Approximate values from a learned model for real and hypothetical materials

compound; space group; functional; longitudinal sound speed [km/s]
trigonal CaGa2IrPd; #147; ML-DFT-r2SCAN; 4.01
cubic Sc3Cu2PdPt6; #216; ML-DFT-r2SCAN; 4.46
monoclinic BaMo5O11; #14; ML-DFT-r2SCAN; 6.23
LaBa2Al; P4/mmm; ML-DFT-r2SCAN; 2.81
Ag3VSe2S2; Cmm2; ML-r2SCAN+rVV10; 2.79
orthorhombic MgNi2TeO6; #58; ML-r2SCAN+U; 6.82
trigonal Hf6Fe2Co15Ag3B9; #156; ML-DFT-r2SCAN; 5.75
tetragonal PbCo2Fe2O8; #110; ML-r2SCAN+U; 6.14
monoclinic CsSmFe6Se11; #14; ML-r2SCAN+rVV10; 2.93
V3Ag; C2221; ML-DFT-r2SCAN; 5.19
cubic Sr2Y6IrPt; #225; ML-DFT-r2SCAN; 3.62
triclinic CaSc2ZnGe2Rh3; #1; ML-DFT-r2SCAN; 5.11
tetragonal GdHf5Si7Ni; #115; ML-DFT-r2SCAN; 5.27
CaMg2GaF8; C2/m; ML-DFT-r2SCAN; 6.04
Cu2MnGa3(PO4)6; P1; ML-r2SCAN+U; 6.97
tetragonal Y2Al2In; #127; ML-DFT-r2SCAN; 5.17
tetragonal U4ZnGa4Sn3; #121; ML-DFT-r2SCAN; 3.79
DyCdSi; P-62m; ML-DFT-r2SCAN; 4.43
TlO; R-3m; ML-DFT-r2SCAN; 3.17
CoPd7; I4/mmm; ML-DFT-r2SCAN; 4.85
Sr2Nd3Te9Se3; Amm2; ML-r2SCAN+rVV10; 3.63
tetragonal AgGa3Al12; #123; ML-DFT-r2SCAN; 5.43
Sc2SnSb; Cmcm; ML-DFT-r2SCAN; 4.67
monoclinic Cs2Mg3SnF12; #14; ML-DFT-r2SCAN; 4.38